Rough figures, taken from calculations and perturbed at random.

The binding energy (neutral pair from neutral constituents, energy cost of separating the pair) obtained with approximate hybrid DFT (HSE06) for N on O's site next to Sc on Hf's site in HfO2 (Pca21) is 1.22 eV.
Next is interstitial Na at the Ge/Si(111) interface (incorporated dose: 1.95x10^14 at/cm2), where approximate hybrid DFT (HSE06) puts the E_seg (from bulk Si) at -0.2 eV.
The binding energy ((La_Zr-Y_Zr)^{1+} from La_Zr^{1+} + Y_Zr^{0}, energy cost of separating the pair) for a complex of a La dopant on a Zr site and an Y dopant on a Zr site in monoclinic zirconium(IV) oxide (remark: the host may rearrange around La_Zr–Y_Zr(+1); the host may rearrange around La_Zr(+1)), according to approximate PBE0, is about 1.17 eV.
Using approximate HSE06 + SOC, we find that the E_seg (bulk → site) for the B-doped a-Ti0.33Si0.67 contact on Si (sample 3, dopant on Si site 1 in the film, next to 4 Si) is about -0.31 eV.
If approximate hybrid DFT (HSE06) is used for a complex of substitutional B and substitutional Si in cubic carbon (Fd-3m), the resulting binding energy ((B_C-Si_C)^{1+} from B_C^{1-} + Si_C^{0} + 2 h⁺, energy cost of separating the pair) is 0.62 eV.
The approximate r2SCAN+rVV10 with HSE06 band edges result for the valence band step from WSe2 to Ba2TiSi2O8 of P4bm Ba2TiSi2O8(100) on P63/mmc WSe2(0001) is -2.84 eV.
[approximate DFT (r2SCAN)] The band offset shift (Si0.5Ge0.5 − Si) for an interfacial C_Ge or C_Si defect in the Si0.5Ge0.5/Si(111) heterostructure (incorporated dose: 1.95x10^14 at/cm2) (remark: the alloy is an ordered stand-in) is -0.1 eV.
In the approximate DFT (r2SCAN) description of V_O-mediated S_O diffusion in garnet Y3Al5O12 (Ia-3d, doubly positive), the energy at the top of the highest solute-atom jump is about 0.88 eV.
Approximate DFT (r2SCAN) puts the segregation energy per point defect for a 4-fold supercell of the Σ11(113) grain boundary in copper with oxygen replacing the host atom at the most spacious site at 0.04 eV.
The predicted energy at the top of the highest solute-atom jump for V_Ti-mediated Mg_Ti diffusion in hcp titanium (P6_3/mmc), using approximate DFT (r2SCAN), is 0.43 eV.
Note on the W0.25Mo0.75Te2/MoTeSe vdW heterojunction: conduction band step from MoTeSe to Mo0.75W0.25Te2 with approximate r2SCAN+rVV10 with HSE06 band edges is about 0.08 eV.
For the interface segregation energy with respect to a bulk-like site in In0.25Ga0.75As of Ga- or In-site Zn at the In0.25Ga0.75As-on-GaAs(001) interface (incorporated dose: 1.56x10^14 at/cm2), approximate hybrid DFT (HSE06) yields 0.0 eV.
Turning to a solid solution of tin in tungsten at a temperature of 550 K, the approximate DFT (r2SCAN) E_seg at the most stable site amounts to about -2.05 eV.
The binding energy (neutral pair from neutral constituents, energy cost of separating the pair) obtained with approximate hybrid DFT (HSE06) for a complex of an Al dopant on a Hf site and a Ca dopant on a Hf site in baddeleyite-type hafnium(IV) oxide (remark: the host may rearrange around Al_Hf–Ca_Hf(0); the host may rearrange around Ca_Hf(0)) is 1.17 eV.
For the valence band step from Al0.125Ga0.875As0.0625Sb0.9375 to In0.9375Al0.0625As for an Al0.0625In0.9375As/Al0.125Ga0.875As0.0625Sb0.9375 heterostructure, (001) orientation, at the in-plane lattice constant of GaSb, the approximate HSE06 + SOC value is about -0.5 eV.
